According to ML-HSE06, CsNiPS4 [I4/mcm] has an estimated lowest direct bandgap of 3.00 eV.

At the ML-HSE06 level, EuIn2Cl4F2 [I4/m] shows an estimated lowest direct bandgap of 2.10 eV.